# A fitted model's guesses for possibly hypothetical materials (not first-principles results)

Sr$_{6}$TeSe$_{2}$S$_{3}$ (C2/m), T = 300 K by ML-r2SCAN+rVV10 -> phonon frequency below which 90% of the heat is carried 109 1/cm
CsAlO2 (P-1), at 300 K by ML-r2SCAN+U -> phonon frequency below which 90% of the heat is carried 505 1/cm
RbSn (I41/acd), at 300 K by ML-r2SCAN -> phonon frequency below which 90% of the heat is carried 53.6 1/cm
Gd17BiO27 (P3), at 300 K by ML-r2SCAN -> phonon frequency below which 90% of the heat is carried 121 1/cm
BaCrF$_{5}$ (P2$_{1}$2$_{1}$2$_{1}$), T = 300 K by ML-r2SCAN+U -> phonon frequency below which 90% of the heat is carried 203 1/cm
monoclinic CeH2CP2O6 (#12), T = 300 K by ML-r2SCAN+U -> phonon frequency below which 90% of the heat is carried 136 1/cm
AgPdFeF$_{6}$ (P4$_{2}$nm), T = 300 K by ML-r2SCAN+U -> phonon frequency below which 90% of the heat is carried 177 1/cm
ScBi(PO$_{4}$)$_{2}$ (I$\bar{4}$m2), T = 300 K by ML-r2SCAN -> phonon frequency below which 90% of the heat is carried 231 1/cm
BaSnSb$_{2}$Se$_{8}$ (P$\bar{3}$), T = 300 K by ML-r2SCAN+rVV10 -> phonon frequency below which 90% of the heat is carried 139 1/cm
ordered Mg$_{2}$Sn$_{0.5}$Ge$_{0.5}$ (R$\bar{3}$m), T = 300 K by ML-r2SCAN -> phonon frequency below which 90% of the heat is carried 158 1/cm
Ag$_{2}$Ba(CO$_{3}$)$_{2}$ (R$\bar{3}$), T = 300 K by ML-r2SCAN -> phonon frequency below which 90% of the heat is carried 127 1/cm
Cs$_{3}$B$_{6}$H$_{12}$Se$_{4}$Br (P6$_{3}$mc), T = 300 K by ML-r2SCAN -> phonon frequency below which 90% of the heat is carried 60.8 1/cm
SrLa2Se4 (I-42d), at 300 K by ML-r2SCAN+rVV10 -> phonon frequency below which 90% of the heat is carried 122 1/cm
Sr3Sn2O7 (I4/mmm), at 300 K by ML-r2SCAN -> phonon frequency below which 90% of the heat is carried 354 1/cm
MgP$_{2}$O$_{6}$ (C2/c), T = 300 K by ML-r2SCAN -> phonon frequency below which 90% of the heat is carried 344 1/cm
P$_{3}$H$_{5}$C$_{14}$N$_{3}$Cl$_{5}$ (P2$_{1}$), T = 300 K by ML-r2SCAN+rVV10 -> phonon frequency below which 90% of the heat is carried 144 1/cm
Gd$_{2}$SiO$_{5}$ (C2/c), T = 300 K by ML-r2SCAN -> phonon frequency below which 90% of the heat is carried 153 1/cm
Sr3MgHf2O8 (C2/c), at 300 K by ML-r2SCAN -> phonon frequency below which 90% of the heat is carried 313 1/cm
NaSi$_{2}$Bi$_{3}$MoWO$_{15}$ (C2/m), T = 300 K by ML-r2SCAN -> phonon frequency below which 90% of the heat is carried 413 1/cm
BYO2(O2) (I-4m2), at 300 K by ML-r2SCAN -> phonon frequency below which 90% of the heat is carried 219 1/cm
CoAs (Pa$\bar{3}$), T = 300 K by ML-r2SCAN -> phonon frequency below which 90% of the heat is carried 188 1/cm
ZnGa$_{2}$Te$_{3}$S (P1), T = 300 K by ML-r2SCAN+rVV10 -> phonon frequency below which 90% of the heat is carried 66.7 1/cm
BaBi$_{2}$Te$_{2}$Se$_{2}$ (Cccm), T = 300 K by ML-r2SCAN+rVV10 -> phonon frequency below which 90% of the heat is carried 99 1/cm
NiPr$_{2}$PtO$_{5}$ (P4/mbm), T = 300 K by ML-r2SCAN -> phonon frequency below which 90% of the heat is carried 218 1/cm
Ho2Si2O7 (Pnma), at 300 K by ML-r2SCAN -> phonon frequency below which 90% of the heat is carried 136 1/cm
KNb$_{3}$O$_{8}$ (P2$_{1}$/c), T = 300 K by ML-r2SCAN -> phonon frequency below which 90% of the heat is carried 260 1/cm
CdGa$_{4}$As$_{4}$S (R3m), T = 300 K by ML-r2SCAN -> phonon frequency below which 90% of the heat is carried 115 1/cm
MgSiO$_{3}$ (Cmc2$_{1}$), T = 300 K by ML-r2SCAN -> phonon frequency below which 90% of the heat is carried 360 1/cm
Sr$_{3}$BSbS$_{7}$ (Pnma), T = 300 K by ML-r2SCAN+rVV10 -> phonon frequency below which 90% of the heat is carried 124 1/cm
CuZn$_{2}$LaTe$_{4}$ (I$\bar{4}$2m), T = 300 K by ML-r2SCAN+rVV10 -> phonon frequency below which 90% of the heat is carried 81 1/cm
LaF$_{3}$ (Pnma), T = 300 K by ML-r2SCAN -> phonon frequency below which 90% of the heat is carried 190 1/cm
NiS$_{2}$O$_{7}$ (P$\bar{1}$), T = 300 K by ML-r2SCAN -> phonon frequency below which 90% of the heat is carried 189 1/cm